| Formula | Symmetry | Functional | Absorptive part of the interband relative permittivity at 5 eV |
|---|---|---|---|
| In6GaAu5 | Immm | ML-r2SCAN | 2.64 |
| NbMoRhPd | Pmmm | ML-r2SCAN | 10.6 |
| CaIr8P4 | I4/m | ML-r2SCAN | 9.2 |
| Zr₂IrPt | P-3m1 | ML-r2SCAN | 13.6 |
| Ca₈RhAg₂ | C2/m | ML-r2SCAN | 2.61 |
| BaAgZnB₂ | I-4m2 | ML-r2SCAN | 4.94 |
| Hf₂MgIn₂Ge₃Mo₄ | P3 | ML-r2SCAN | 12.2 |
| Pt₆PdAl₅ | Pbcn | ML-r2SCAN | 6.65 |
| TaIrB₃ | Cmcm | ML-r2SCAN | 10.8 |
| CaRuAuGa₂ | P4/nmm | ML-r2SCAN | 5.56 |
| TiPt₃ | R-3m | ML-r2SCAN | 7.67 |
| Y₄Na₃O₄Se₄ | I-42m | ML-r2SCAN | 3.40 |
| AgCu | Pm-3m | ML-r2SCAN | 4.33 |
| Ti₆Fe₇Al₁₇ | Fm-3m | ML-r2SCAN | 10.1 |
| HfZrCu₁₂Pt₁₀ | P4mm | ML-r2SCAN | 7.05 |
| ZrPt₉Ga₂ | P4/mmm | ML-r2SCAN | 8.35 |